Machine-learning estimates, not calculations

## SrIn2P2(0001) (P6_3/mmc)/ZrO2(101) (P4_2/nmc) stack
estimated r2SCAN+rVV10 results
work of interfacial separation: 1.03 J m-2